Estimates, from a fitted model

compound | ML-estimated band gap [eV]
AgErEuTe3: 1.25
SrAlGe0.1Si0.9H: 0.60
Al0.91Ga0.09As: 2.25
Mg0.96Cu0.04F2: 6.94
MoW0.85Si0.15S4: 2.02
Hg2Al2Ba3O8: 3.17
Ba5Ta0.4Nb0.6N5: 1.60